Surrogate-model predictions

{"compound": "Fdd2 Y3Ge5(001)/P4/mmm FePt(101) stack", "method": "ML-estimated r2SCAN+rVV10", "W_sep [J m⁻²]": 2.54}
{"compound": "Fd-3m Fe3O4(100)/Cmcm LaRh(010) stack", "method": "ML-estimated r2SCAN+rVV10", "W_sep [J m⁻²]": 2.17}
{"compound": "Fd-3m LaRu2(111)/Immm Li2PdO2(001) stack", "method": "ML-estimated r2SCAN+rVV10", "remark": "this method failed a lab check: work of separation", "W_sep [J m⁻²]": 1.47}
{"compound": "P-6m2 WC(10-10) on Pm-3m CsPbF3(110)", "method": "ML-estimated r2SCAN+rVV10", "remark": "this method failed a lab check: work of separation", "W_sep [J m⁻²]": 0.75}
{"compound": "P6_3/mmc Ru(0001)/R-3 Mo3Te4(11-20) stack", "method": "ML-estimated r2SCAN+rVV10", "W_sep [J m⁻²]": 2.37}
{"compound": "Cmcm YSi(111)/Fm-3m Cu(111) stack", "method": "ML-estimated r2SCAN+rVV10", "W_sep [J m⁻²]": 2.46}
{"compound": "I4/mmm VNi3(001)/Pm-3m MgPd(100) stack", "method": "ML-estimated r2SCAN+rVV10", "W_sep [J m⁻²]": 3.84}
{"compound": "Cmcm SrSn(111)/Fm-3m CaS(100) stack", "method": "ML-estimated r2SCAN+rVV10", "remark": "this method failed a lab check: work of separation", "W_sep [J m⁻²]": 0.58}
{"compound": "Fm-3m Co(111) on R-3m RbDyS2(10-14)", "method": "ML-estimated r2SCAN+rVV10", "remark": "this method failed a lab check: work of separation", "W_sep [J m⁻²]": 1.58}
{"compound": "P3_121 AlAsO4(01-12)/P2_12_12_1 ZnO2H2(001) stack", "method": "ML-estimated r2SCAN+rVV10", "W_sep [J m⁻²]": 1.75}
{"compound": "P42/mnm RuO2(110) on Fd-3m TiW(100) [bcc (100)]", "method": "ML-estimated r2SCAN+rVV10", "W_sep [J m⁻²]": 6.27}
{"compound": "Cmcm YGe3(010) on R-3m Sb(01-15)", "method": "ML-estimated r2SCAN+rVV10", "W_sep [J m⁻²]": 1.55}